CaOsF6 in P-1; ML-r2SCAN; formation energy: -2.7 eV per atom
YPtMg in P-62m; ML-r2SCAN; formation energy: -1.0 eV per atom
Cr2UO6 in P-31m; ML-r2SCAN+U+rVV10; formation energy: -2.8 eV per atom
Pb16Zr15WO48 in P1; ML-r2SCAN; formation energy: -2.6 eV per atom